Estimated by a model fitted to DFT

Formula; Theory; Remark; Separation work [J/m2]
AuZn(110)/molybdenum(111) interface; ML-estimated r²SCAN+rVV10; -; 3.47
P63/mmc Hf(10-10) on P6/mmm LaZn5(11-21); ML-estimated r²SCAN+rVV10; -; 3.11
P-3m1 Zr5Te6(10-11) on Amm2 KNbO3(010); ML-estimated r²SCAN+rVV10; this method failed a lab check: work of separation; 0.91
P-6m2 TaN(10-10) on P42/mnm TaO2(100); ML-estimated r²SCAN+rVV10; -; 2.14
Im-3m Na(111) on P63mc BeO(10-10); ML-estimated r²SCAN+rVV10; this method failed a lab check: work of separation; 0.5
tetragonal hafnium oxide (001)/gadolinium aluminate (100) interface; ML-estimated r²SCAN+rVV10; -; 2.23
YGa2(10-11)/GST(0001) interface; ML-estimated r²SCAN+rVV10; this method failed a lab check: work of separation; 0.77
cobalt monosilicide (100)/iron platinum (001) interface; ML-estimated r²SCAN+rVV10; -; 3.97
barium selenide (100)/indium(I) bromide (010) interface; ML-estimated r²SCAN+rVV10; -; 0.48
silver oxide (110)/silica(110) (I-42d) interface; ML-estimated r²SCAN+rVV10; -; 1.55
zirconium ditelluride (0001)/platinum(II) sulfide (100) interface; ML-estimated r²SCAN+rVV10; this method failed a lab check: work of separation; 0.92
Pm-3n W(110) on Pnnm CaCl2(110); ML-estimated r²SCAN+rVV10; this method failed a lab check: work of separation; 0.73
Fm-3m Pt(110) on P3121 AlAsO4(01-12); ML-estimated r²SCAN+rVV10; this method failed a lab check: work of separation; 1.56
P63/mmc Tm(0001) on P-3m1 Ta2C(0001); ML-estimated r²SCAN+rVV10; -; 3.63
ditantalum boride (211)/barium orthostannate (001) interface; ML-estimated r²SCAN+rVV10; this method failed a lab check: work of separation; 1.28
dititanium nitride (110)/Rb2HgO2(110) interface; ML-estimated r²SCAN+rVV10; this method failed a lab check: work of separation; 2.11